Estimates, from a fitted model

For the model, SrCaNd6O11 gets an ML-estimated energy of formation of -3.61 eV/atom.
The ML-estimated fundamental gap of Tb(AgTe)3 is close to 0.27 eV.